Estimated by a model fitted to DFT

When the oxygen-tungsten pair (O_Hf–W_Hf) in m-hafnium oxide is calculated with ML-predicted hybrid DFT (HSE06), the binding energy of the complex for O_Hf^{×} + W_Hf^{••} -> (O_Hf-W_Hf)^{••} (> 0 is attractive) is 0.59 eV.

We ran ML-predicted hybrid DFT (HSE06) on the carbon-indium pair (C_Al–In_Al) in alpha-alumina (space group R-3c) and found that its binding energy of the complex for C_Al^{×} + In_Al^{×} -> (C_Al-In_Al)^{×} (> 0 is attractive) is 0.45 eV.

When the tin-vacancy pair (Sn_Hf–V_Hf) in tetragonal hafnium silicate (HfSiO4) (space group I41/amd) is calculated with estimated hybrid DFT (HSE06), the binding energy of the complex for neutral defects (> 0 is attractive) is 0.06 eV.

We ran ML-estimated hybrid DFT (HSE06) on Al on Sn's site next to Si on Sn's site in rutile SnO2 (space group P42/mnm) (remark: shallow levels aren't counted) and found that its (+1/0) donor level above the valence band is 0.58 eV.

When Ge on La's site next to Ti on La's site in hexagonal La2O3 (space group P-3m1) is calculated with ML-estimated hybrid DFT (HSE06), the binding energy of the complex for neutral defects (> 0 is attractive) is 1.53 eV.

When the phosphorus-nickel pair (P_Sc–Ni_i) in C-type scandium oxide is calculated with ML-hybrid DFT (HSE06), the binding energy of the complex for neutral defects (> 0 is attractive) is 1.47 eV.

We ran ML-hybrid DFT (HSE06) on As on N's site next to Y on Al's site in wurtzite AlN (space group P63mc) (remark: shallow levels aren't counted) and found that its (+3/+2) triple donor level above the valence band is 0.63 eV.

We ran surrogate DFT (r2SCAN) on migration of the nitrogen interstitial in 4H-silicon carbide (q=-3) and found that its migration barrier is 2.48 eV.

We ran estimated hybrid DFT (HSE06) on the tungsten-oxygen pair (W_Ga–O_i) in zinc-blende gallium antimonide (space group F-43m) and found that its binding energy of the complex for W_Ga^{•} + O_i^{×} -> (W_Ga-O_i)^{•} (> 0 is attractive) is 0.18 eV.

We ran estimated hybrid DFT (HSE06) on the scandium-yttrium pair (Sc_Hf–Y_Hf) in monoclinic ordered Hf0.5Zr0.5O2 (space group Pc) (an ordered alloy) (remark: shallow levels aren't counted) and found that its (+2/+1) double donor level above the valence band is 0.42 eV.

We ran estimated hybrid DFT (HSE06) on the magnesium-vacancy pair (Mg_Si–V_N) in sinoite (disilicon dinitride oxide) (remark: shallow levels aren't counted) and found that its (-1/-2) double acceptor level above the valence band is 5.17 eV.

We ran estimated hybrid DFT (HSE06) on the barium-zirconium pair (Ba_In–Zr_In) in c-indium oxide and found that its binding energy of the complex for Ba_In^{•} + Zr_In^{•} -> (Ba_In-Zr_In)^{••} (> 0 is attractive) is 0 eV.

We ran ML-DFT (r2SCAN) on V_N-mediated Ta_N diffusion in rock-salt titanium nitride and found that its migration barrier is 3.8 eV.

When interstitial Li next to interstitial Ni in diamond cubic Si (space group Fd-3m) is calculated with ML-estimated hybrid DFT (HSE06), the binding energy of the complex for Li_i^{•} + Ni_i^{×} -> (Li_i-Ni_i)^{•} (> 0 is attractive) is 0.08 eV.

We ran estimated hybrid DFT (HSE06) on the vacancy-beryllium pair (V_W–Be_i) in tungstenite (tungsten disulfide) (space group P63/mmc) (remark: shallow levels aren't counted) and found that its (-1/-2) double acceptor level below the conduction band is 0.16 eV.

When the arsenic-calcium pair (As_O–Ca_In) in monoclinic IGZO (InGaZnO4) (space group P2/m) (an ordered alloy) is calculated with ML-estimated hybrid DFT (HSE06) (remark: shallow levels aren't counted), the (+5/+4) transition level above the valence band is 0.25 eV.

When the niobium-beryllium pair (Nb_Ga–Be_i) in wurtzite gallium nitride is calculated with ML-estimated hybrid DFT (HSE06) (remark: shallow levels aren't counted), the (+3/+2) triple donor level above the valence band is 1.41 eV.

We ran ML-estimated hybrid DFT (HSE06) on As on O's site next to S on O's site in ZrSiO4 (space group I41/amd) and found that its binding energy of the complex for As_O^{•} + S_O^{×} -> (As_O-S_O)^{•} (> 0 is attractive) is 1.16 eV.

When Re on Ga's site next to interstitial O in zinc-blende GaAs (space group F-43m) is calculated with surrogate hybrid DFT (HSE06) (remark: shallow levels aren't counted), the (+2/+1) double donor level above the valence band is 0.21 eV.

When C on O's site next to N on O's site in beta-Ga2O3 (space group C2/m) is calculated with ML-predicted hybrid DFT (HSE06) (remark: shallow levels aren't counted), the (+4/+3) transition level above the valence band is 0.95 eV.

We ran estimated DFT (r2SCAN) on W migration by the interstitial mechanism in CdTe (space group F-43m) (zinc-blende, charge +1) and found that its migration barrier is 0.85 eV.

We ran estimated DFT (r2SCAN) on migration of the platinum interstitial in cuprite cuprous oxide (q=+1) and found that its migration barrier is 0.53 eV.

We ran ML-estimated hybrid DFT (HSE06) on Cl on S's site next to interstitial Li in 2H-MoS2 (space group P63/mmc) (remark: shallow levels aren't counted) and found that its (+2/+1) double donor level above the valence band is 0.54 eV.

We ran ML-predicted DFT (r2SCAN) on migration of the silver interstitial in α-quartz silica (q=+2) and found that its migration barrier is 0.18 eV.

When Ru migration by the interstitial mechanism in ZrO2 (space group P42/nmc) (tetragonal, charge +2) is calculated with ML-estimated hybrid DFT (HSE06), the migration barrier is 2.86 eV.

We ran ML-hybrid DFT (HSE06) on the carbon-tantalum pair (C_B–Ta_B) in h-boron nitride and found that its binding energy of the complex for neutral defects (> 0 is attractive) is 0.92 eV.

When the carbon-indium pair (C_O–In_Y) in bixbyite yttrium oxide is calculated with ML-estimated hybrid DFT (HSE06), the binding energy of the complex for C_O^{×} + In_Y^{×} -> (C_O-In_Y)^{×} (> 0 is attractive) is 0.93 eV.

When the carbon-oxygen pair (C_i–O_i) in beta-silicon nitride is calculated with surrogate hybrid DFT (HSE06) (remark: shallow levels aren't counted), the (-2/-4) transition level above the valence band is 5.01 eV.

When migration of the rhenium interstitial in zinc-blende boron arsenide (q=+2) is calculated with ML-predicted hybrid DFT (HSE06), the migration barrier is 2.41 eV.

We ran estimated hybrid DFT (HSE06) on the germanium-sulfur pair (Ge_Zn–S_Te) in sphalerite zinc telluride and found that its binding energy of the complex for Ge_Zn^{••} + S_Te^{×} -> (Ge_Zn-S_Te)^{••} (> 0 is attractive) is -0.01 eV.

We ran ML-predicted DFT (r2SCAN) on V_C-mediated Fe_C diffusion in rock-salt tantalum carbide and found that its migration barrier is 4.26 eV.

We ran estimated hybrid DFT (HSE06) on Al on Ge's site next to interstitial Be in α-quartz GeO2 (space group P3121) (remark: shallow levels aren't counted) and found that its (+1/-1) transition level above the valence band is 5.34 eV.